Properties predicted by machine learning for known or invented materials.

crystal  symmetry  case  theory  remark  E(1+/0) - E_VBM [eV]
Ge  Fd-3m, no. 227  substitutional Zn (Zn_Ge)  ML-r²SCAN with HSE06 band edges  further charges may be stable  0.01